Surrogate-model predictions

compound & theory & remark & ideal work of separation [J m⁻²] \\
\hline
tetragonal AlInP$_2$(100) [zincblende (110)] with a cubic LaRu$_2$(100) overlayer & estimated r2SCAN+rVV10 & this method failed a lab check: work of separation & 2.6 \\